* LaPdAgSn2 (space group P4/nmm): ML-DFT-r2SCAN resistivity–mean free path product (ρλ) 16.6 ×10⁻¹⁶ Ω m²
* C<sub>16</sub>H<sub>15</sub>BrO<sub>3</sub>Np (space group P-1, triclinic): ML-r2SCAN+SOC spin-splitting parameter α of the valence band 0.0000 eV Å
* Sn on β-Ga2O3(-201): ML-r2SCAN with HSE06 band edges (remark: this method failed a lab check) p-type Schottky barrier height 3.65 eV
* CaW<sub>2</sub>Bi<sub>2</sub> (space group Cmc2<sub>1</sub>, orthorhombic): ML-DFT-r2SCAN ε″ (interband, 3 eV) 17.5
* Al<sub>6</sub>Ga<sub>6</sub>Cu<sub>3</sub>Ag<sub>12</sub>Ir<sub>2</sub> (space group Amm2, orthorhombic): ML-DFT-r2SCAN smallest principal Drude plasma energy ħω_p 3.77 eV
* Hf<sub>2</sub>Zn<sub>2</sub>In (space group P4/nmm, tetragonal): ML-DFT-r2SCAN ε″ (interband, 5 eV) 10.1
* C8H8ClAs3S (space group P-1): ML-r2SCAN+rVV10 estimated dE_g^dir/d ln V 0.74 eV
* Ca2Ir3AgIn4 (space group P-4m2): ML-DFT-r2SCAN estimated band-gap energy (incl. SOC) 0.00 eV
* Pt2Cu3Zn (space group Cmmm): ML-DFT-r2SCAN C11 252 GPa
* K6Na9Sb5 (space group C2): ML-DFT-r2SCAN Fröhlich α (holes) 3.16
* Ti<sub>2</sub>NbRu (space group P-3m1, trigonal): ML-DFT-r2SCAN saturation magnetic polarisation J<sub>s</sub> 0.028 T
* Ti<sub>3</sub>Al(0001) deposited on La<sub>2</sub>Si<sub>2</sub>O<sub>7</sub>(011): ML-r2SCAN+rVV10 interface dipole 3.64 eV
* Cu<sub>2</sub>AlSiTe<sub>2</sub>Se<sub>2</sub> (space group C2, monoclinic): ML-DD-r2SCANH with spin-orbit coupling lowest direct band-to-band transition energy minus band gap in DD-r2SCANH 0.074 eV
* BiTe (space group P-3m1, trigonal): ML-r2SCAN+rVV10 ε″ (interband, 0.5 eV) 18.8
* Zn<sub>3</sub>AlCr<sub>8</sub>Se<sub>16</sub> (space group R3m, rhombohedral): ML-DFT-r2SCAN density of states at the Fermi energy 0.209 per eV per atom
* BiSnSe<sub>3</sub> (space group P-31m, trigonal): ML-DD-r2SCANH with spin-orbit coupling lowest direct band-to-band transition energy minus band gap in DD-r2SCANH 0.121 eV
* Ba<sub>3</sub>AsN (space group P6<sub>3</sub>/mmc, hexagonal): ML-r2SCAN+rVV10 estimated bandgap volume deformation potential α<sub>V</sub> 2.06 eV
* BaMg<sub>3</sub>Cu<sub>2</sub> (space group P6/mmm, hexagonal): ML-DFT-r2SCAN largest principal value of ω<sub>p</sub> 5.00 eV
* Co<sub>5</sub>FeB (space group P4/mmm, tetragonal): ML-DFT-r2SCAN saturation magnetic polarisation J<sub>s</sub> 1.715 T
* RbNa<sub>2</sub>FeO<sub>3</sub>(110) surface (space group Pnma, orthorhombic), from the bulk band edges: ML-r2SCAN+U conduction band minimum below the vacuum level 0.29 eV
* Ba<sub>2</sub>CaZrH<sub>2</sub>O<sub>4</sub> (space group P4/mbm, tetragonal): ML-DFT-r2SCAN ionic permittivity 28.0
* Pd3Cu3In2 (space group Pmmm): ML-DFT-r2SCAN ε″ (interband, 0.5 eV) 83
* Cs<sub>2</sub>RbTaSe<sub>4</sub> (space group I-42m, tetragonal): ML-r2SCAN+rVV10 conduction-band effective mass along c 1.10 mₑ
* Y<sub>3</sub>In<sub>4</sub>Al<sub>7</sub> (space group C2/m, monoclinic): ML-DFT-r2SCAN DOS at E<sub>F</sub> 0.330 per eV per atom